# A fitted model's guesses

ML-r2SCAN+U predicts that Ca₂MnZn₄Fe₃O₁₂ (No. 1) has a formation energy of -2.02 eV/atom.

ML-r2SCAN gives ScTe (No. 194) a formation energy of -1.34 eV/atom.

ML-r2SCAN predicts that AgGe₃Mo₃N₆ (No. 194) has a formation energy of -0.28 eV/atom.

ML-r2SCAN predicts that La5CoAl2 (Imma) has a formation energy of -0.19 eV/atom.

ML-r2SCAN predicts that KTaSi₂O₇ (No. 100) has a formation energy of -2.99 eV/atom.

ML-r2SCANh gives BaCu₂SnSe₄ (No. 2) a formation energy of -0.90 eV/atom.

ML-r2SCAN gives ScNbS₂ (No. 225) a formation energy of -1.39 eV/atom.

ML-r2SCAN gives Pd₇Pt₂In₂ (No. 44) a formation energy of -0.32 eV/atom.